Neural-network predictions for possibly hypothetical materials (not calculations)

rhombohedral NaYbS2 (#166) / ML-r2SCAN / ω_p: 0.88 eV
trigonal Mg5CoAu2 (#162) / ML-r2SCAN / ω_p: 3.63 eV
hexagonal Nd2Pd12P7 (#174) / ML-r2SCAN / ω_p: 2.22 eV
orthorhombic Ir2CoSi (#63) / ML-r2SCAN / ω_p: 4.13 eV
CrPd9Ba2 (P4/mmm) / ML-r2SCAN / ω_p: 2.66 eV
La4CoInBi (Cmcm) / ML-r2SCAN / ω_p: 2.24 eV
Ir3Zn (P63/mmc) / ML-r2SCAN / ω_p: 4.76 eV
trigonal Hf3In2B12Mo6 (#164) / ML-r2SCAN, from the Fermi surface / mean plasma energy ħω_p: 3.22 eV
triclinic Ta7Ca2Pt (#2) / ML-r2SCAN / ω_p: 2.75 eV
Zr5VPb3 (P63/mcm) / ML-r2SCAN / ω_p: 2.01 eV
tetragonal Y2AgSr (#99) / ML-r2SCAN / ω_p: 2.48 eV
orthorhombic Sc4ZrCu (#34) / ML-r2SCAN / ω_p: 1.81 eV
tetragonal Sc2Ta3P (#123) / ML-r2SCAN / ω_p: 3.62 eV
orthorhombic CaMnGe (#62) / ML-r2SCAN / ω_p: 0.70 eV
W2Au3P5 (Pmn21) / ML-r2SCAN+rVV10 / ω_p: 2.29 eV
MnIr2Al4 (Immm) / ML-r2SCAN / ω_p: 3.64 eV
tetragonal Zr5Nb (#123) / ML-r2SCAN / ω_p: 4.90 eV
monoclinic Na3BeZn6 (#5) / ML-r2SCAN / ω_p: 4.45 eV
rhombohedral Ta2Ti11Mn24MoPt3 (#160) / ML-r2SCAN / ω_p: 1.43 eV
La4Zr2B6Pt3Rh15 (P4/nmm) / ML-r2SCAN / ω_p: 2.93 eV
tetragonal LaY4Cs5 (#123) / ML-r2SCAN / ω_p: 1.74 eV
LiSc2Mg8 (I4/mmm) / ML-r2SCAN / ω_p: 3.78 eV
Rh5Si4 (P63/mmc) / ML-r2SCAN / ω_p: 3.77 eV
orthorhombic Fe4CuNiGe4 (#62) / ML-r2SCAN, from the Fermi surface / mean plasma energy ħω_p: 2.35 eV